Calculated results with some random noise added

compound  symmetry  case  theory  remark  transition level below conduction band (-2/-4) [eV]
HfZrO4  Pc  Mg on Hf's site next to Si on Hf's site, an ordered alloy  approximate HSE06  some electrons of Mg_Hf–Si_Hf(-4) may be the host's own; Mg_Hf–Si_Hf(-4) may not be converged  0.61